Estimates from a network trained on simulations for real and hypothetical materials

| Formula | Symmetry | Theory | Direct absorption at 589 nm [per μm] |
|---|---|---|---|
| Sb4(P2O6)3 | P21/c | ML-r²SCAN shifted to the HSE06 gap + SOC | 0.0 |